Surrogate-model predictions

According to ML-r2SCAN+rVV10, tetragonal Mo$_{2}$N (101) covered by face-centered cubic Pt (100) has an interfacial work of separation of 5.53 J m⁻².

At the ML-r2SCAN+rVV10 level, P63/mmc Nb2GaC(10-10) on Fm-3m PbTe(100) (remark: this method failed a lab check: work of separation) shows an interfacial work of separation of 0.91 J m⁻².

According to ML-r2SCAN+rVV10, Pm-3m ZrIr3(100) on P-3m1 CaMg2Bi2(0001) (remark: this method failed a lab check: work of separation) has an interfacial work of separation of 2.9 J m⁻².

At the ML-r2SCAN+rVV10 level, orthorhombic Bi$_{2}$TeO$_{6}$ (110) covered by orthorhombic ZrSi (001) (remark: this method failed a lab check: work of separation) shows an interfacial work of separation of 2.84 J m⁻².

At the ML-r2SCAN+rVV10 level, Pm-3m ZrRh3(100) on P42/mnm IrO2(110) shows an interfacial work of separation of 3.98 J m⁻².

At the ML-r2SCAN+rVV10 level, Imm2 Cu2GeTe3(121) on C2/c SrGa4O7(100) (remark: this method failed a lab check: work of separation) shows an interfacial work of separation of 1.02 J m⁻².

At the ML-r2SCAN+rVV10 level, tetragonal Ta$_{4}$N$_{5}$ (001) covered by tetragonal Ba$_{2}$Nb$_{5}$O$_{9}$ (001) shows an interfacial work of separation of 3.56 J m⁻².

At the ML-r2SCAN+rVV10 level, Be (0001) in contact with In$_{2}$O$_{3}$ (0001) (corundum type) (remark: this method failed a lab check: a work of adhesion's change between two substrates) shows an interfacial work of separation of 1.43 J m⁻².

According to ML-r2SCAN+rVV10, Im-3m Na(100) on Pm-3m PrB6(111) has an interfacial work of separation of 0.84 J m⁻².

At the ML-r2SCAN+rVV10 level, rhombohedral PtTe (0001) covered by orthorhombic ZrPtGe (001) shows an interfacial work of separation of 1.52 J m⁻².

According to ML-r2SCAN+rVV10, Fm-3m Co2MnGa(100) on Pnma LaAsTe(101) (remark: this method failed a lab check: work of separation) has an interfacial work of separation of 1.83 J m⁻².

According to ML-r2SCAN+rVV10, P63/mcm Hf5Ge3(10-10) on P63/mmc La(0001) has an interfacial work of separation of 2.63 J m⁻².

At the ML-r2SCAN+rVV10 level, Fe (110) in contact with B-ended aluminium diboride-structured MgB$_{2}$ (0001) (remark: this method has passed no lab check, and failed one on pairs that react) shows an interfacial work of separation of 5.51 J m⁻².

According to ML-r2SCAN+rVV10, sulvanite-type Cu$_{3}$TaTe$_{4}$ (110) covered by orthorhombic Sc$_{2}$Te$_{3}$ (001) has an interfacial work of separation of 0.69 J m⁻².

At the ML-r2SCAN+rVV10 level, tetragonal HgCdTe$_{2}$ (100) [zincblende (110)] covered by ε-Cu$_{15}$Si$_{4}$ (110) (remark: this method failed a lab check: work of separation) shows an interfacial work of separation of 1.46 J m⁻².

According to ML-r2SCAN+rVV10, orthorhombic Sr$_{3}$GeO (010) covered by SiO$_{2}$ (110) (I$\bar{4}$2d) has an interfacial work of separation of 2.84 J m⁻².

According to ML-r2SCAN+rVV10, cubic Li$_{2}$Te (111) covered by cubic YMg (111) (remark: this method failed a lab check: work of separation) has an interfacial work of separation of 0.93 J m⁻².

At the ML-r2SCAN+rVV10 level, InSe (0001) (P6$_{3}$/mmc) covered by CsCl-type YAg (110) (remark: this method failed a lab check: work of separation) shows an interfacial work of separation of 1.33 J m⁻².

According to ML-r2SCAN+rVV10, Fd-3m LaRh2(100) on Im-3m W(110) has an interfacial work of separation of 4.3 J m⁻².

According to ML-r2SCAN+rVV10, P63/mmc PdTe(10-10) on Im-3m Cr(100) has an interfacial work of separation of 2.46 J m⁻².

According to ML-r2SCAN+rVV10, B1 CdO (100) covered by TiSi$_{2}$ (111) (Fddd) (remark: this method failed a lab check: work of separation) has an interfacial work of separation of 1.62 J m⁻².

According to ML-r2SCAN+rVV10, Pd(001) on VB(111) (CrB structure) (remark: this method has passed no lab check, and failed one on pairs that react) has an interfacial work of separation of 4.31 J m⁻².

At the ML-r2SCAN+rVV10 level, rhombohedral SrNiF$_{6}$ (11$\bar{2}$0) covered by face-centered cubic Pd (100) (remark: this method failed a lab check: work of separation) shows an interfacial work of separation of 1.37 J m⁻².

At the ML-r2SCAN+rVV10 level, P63/mmc Ho(10-11) on P63mc GaN(10-10) (remark: this method failed a lab check: work of separation) shows an interfacial work of separation of 2.96 J m⁻².

According to ML-r2SCAN+rVV10, orthorhombic RuB$_{2}$ (110) covered by hexagonal Mg (10$\bar{1}$0) has an interfacial work of separation of 2.62 J m⁻².

According to ML-r2SCAN+rVV10, Pm-3n Mo3Ge(100) on Pnnm RuP2(010) (remark: this method failed a lab check: work of separation) has an interfacial work of separation of 3.41 J m⁻².

According to ML-r2SCAN+rVV10, 4H SiC (0001)A covered by hexagonal Hf (0001) (remark: this method failed a lab check: work of separation) has an interfacial work of separation of 5.75 J m⁻².

According to ML-r2SCAN+rVV10, B3 AlSb (110) covered by orthorhombic Zn$_{2}$SnO$_{4}$ (100) [spinel (110)] has an interfacial work of separation of 1.72 J m⁻².

At the ML-r2SCAN+rVV10 level, tetragonal MoSi$_{2}$ (001) covered by orthorhombic CuTe (001) shows an interfacial work of separation of 0.73 J m⁻².

At the ML-r2SCAN+rVV10 level, orthorhombic Sn$_{2}$S$_{3}$ (001) covered by tetragonal Cs$_{2}$HgO$_{2}$ (101) shows an interfacial work of separation of 0.25 J m⁻².

According to ML-r2SCAN+rVV10, trigonal Mg$_{3}$Nb$_{6}$O$_{11}$ (01$\bar{1}$2) covered by cubic FeRh (110) (remark: this method failed a lab check: work of separation) has an interfacial work of separation of 2.63 J m⁻².

According to ML-r2SCAN+rVV10, orthorhombic CsS (010) covered by hexagonal Co (0001) (remark: this method failed a lab check: work of separation) has an interfacial work of separation of 1.02 J m⁻².